Estimates, from a fitted model

Columns: ML-estimated thermal conductivity [W/(cm K)]; ML-estimated Debye temperature [K]; ML-estimated T_m [K]
MgSiN1.99Br0.01Yb0.02O0.03: 0.171, 852, 2142
BaMgSiO4: 0.0215, 429, 1850
Lu3Fe5O12: 0.058, 487, 1914
Ho6Hf6InN3O30: 0.0153, 386, 1812
NaNiBi: 0.091, 176, 892
LaBiO3: 0.0142, 264, 1631
ReBr4: 0.0133, 124, 582
Li4SiO4: 0.0427, 762, 1456